Estimates, from a fitted model

For each compound: ML-estimated Young's modulus [GPa]; ML-estimated volume per atom [Å³]; ML-estimated melting point T_m [K]; ML-estimated thermal conductivity [W/m·K]
GaMn2O5Yb: 147 12.0 1832 4.9
P3Ta2Ti2Zr3: 248 16.9 2316 15
Ti0.91Nb0.09C: 468 10.6 3160 35
Si2Rh (I4/mmm): 147 14.6 1553 40
Rb4Y3AlTe2C7: 46.7 24 1391 1.9
Ti0.77Ta0.23C: 496 10.6 3406 39
O8SZn5: 87 12.1 1430 3.0
Si0.88Ge0.12 (Fd-3m): 148 20 1497 40